In₂GeO₃ [C2/c] | ML-HSEsol | predicted E_gap 1.09 eV
SrS₄O₁₃ [C2/c] | ML-HSEsol | predicted E_gap 7.26 eV
Ac₆Sn₃N₂ [I4/mmm] | ML-DFT-HSE06 | predicted E_gap 0.00 eV
Mn₃GaCr₈O₂₄ [P2] | ML-DFT-HSE06 | predicted E_gap 0.86 eV